Formula  Space group  Theory  Bulk modulus [GPa]
orthorhombic SiGe₇O₁₆  Fmmm, #69  ML-r²SCAN  256
monoclinic Cs₄Ga₃BTe₈  Cc, #9  ML-r2SCAN+rVV10  16.8